{"compound": "a-Si0.78Ca0.15B0.07OxNy (N/(N+O) = 0.71)", "method": "ML-r²SCAN+rVV10", "remark": "a learned potential made the glass", "formation energy [eV/atom]": -1.6}
{"compound": "a-Si0.88Ge0.12OxNy (N/(N+O) = 0.28)", "method": "ML-r²SCAN+rVV10", "remark": "a learned potential made the glass", "formation energy [eV/atom]": -2.2}
{"compound": "amorphous Si65Ti25B10 oxide", "method": "ML-r²SCAN+rVV10", "remark": "a learned potential made the glass", "formation energy [eV/atom]": -3.0}
{"compound": "amorphous Y44Zr21Ti18Nb17 oxide", "method": "ML-r²SCAN+rVV10", "remark": "a learned potential made the glass", "formation energy [eV/atom]": -3.6}
{"compound": "amorphous Zn56La34W10 oxide", "method": "ML-r²SCAN+rVV10", "remark": "a learned potential made the glass", "formation energy [eV/atom]": -2.5}
{"compound": "amorphous Hf62Al38 oxynitride with 5% N", "method": "ML-r²SCAN+rVV10", "remark": "a learned potential made the glass", "formation energy [eV/atom]": -3.4}
{"compound": "amorphous Ga11Se55Te34", "method": "ML-r²SCAN+rVV10", "remark": "a learned potential made the glass", "formation energy [eV/atom]": -0.1}
{"compound": "a-Ge0.65Zr0.14Ti0.14Ta0.07O2.035", "method": "ML-r²SCAN+rVV10", "remark": "a learned potential made the glass", "formation energy [eV/atom]": -2.3}
{"compound": "amorphous Sn84Ga16 oxide", "method": "ML-r²SCAN+rVV10", "remark": "a learned potential made the glass", "formation energy [eV/atom]": -1.8}
{"compound": "a-Zr0.74Al0.26OxNy (N/(N+O) = 0.19)", "method": "ML-r²SCAN+rVV10", "remark": "a learned potential made the glass", "formation energy [eV/atom]": -3.1}
{"compound": "a-C61La24N15 (mass density 3.260 g cm⁻³)", "method": "ML-r²SCAN+rVV10", "remark": "a learned potential made the glass", "formation energy [eV/atom]": -0.1}
{"compound": "a-Si0.69B0.31OxNy (N/(N+O) = 0.3)", "method": "ML-r²SCAN+rVV10", "remark": "a learned potential made the glass", "formation energy [eV/atom]": -2.2}
{"compound": "amorphous B35Fe48Y17 alloy", "method": "ML-r²SCAN", "remark": "a learned potential made the glass", "formation energy [eV/atom]": -0.1}
{"compound": "amorphous Zn59Ge25W10Si6 oxide", "method": "ML-r²SCAN+rVV10", "remark": "a learned potential made the glass", "formation energy [eV/atom]": -1.8}
{"compound": "amorphous Hf51Al39Cu10 oxide", "method": "ML-r²SCAN+rVV10", "remark": "a learned potential made the glass", "formation energy [eV/atom]": -3.4}
{"compound": "amorphous Ge51Ti24Si19Nb6 oxide", "method": "ML-r²SCAN+rVV10", "remark": "a learned potential made the glass", "formation energy [eV/atom]": -2.4}